Estimated by a model fitted to DFT

- polar orthorhombic HfO2 (space group Pca21), Lu on the Hf site next to an extra, interstitial Co atom: surrogate HSE06 (remark: shallow levels aren't counted) 0/-1 ionization level above the VBM 4.53 eV
- β-Si3N4 (space group P63/m), N on Si's site next to P on Si's site: ML-estimated HSE06 (remark: shallow levels aren't counted) ε(0/-1) above the valence band maximum 3.14 eV
- 4H-SiC (space group P63mc), 1NN complex of one C atom in place of a host Si atom with one Pt atom in place of a host Si atom: estimated HSE06 (remark: shallow levels aren't counted) (-2/-3) level measured from the valence band maximum 3.03 eV
- sapphire (Al2O3), nearest-neighbor pair of an extra, interstitial H atom and substitutional Nb on the Al sublattice: ML-predicted HSE06 (remark: shallow levels aren't counted) transition level above valence band (-1/-2) 7.65 eV
- wurtzite AlN, vacant aluminum site beside chlorine substituting for nitrogen: ML-predicted HSE06 (remark: shallow levels aren't counted) transition level above valence band (+1/0) 1.59 eV
- monoclinic ZrO2, tungsten on the zirconium site beside indium replacing a zirconium atom: estimated HSE06 (remark: shallow levels aren't counted) ε(+1/0) − E_V 3.17 eV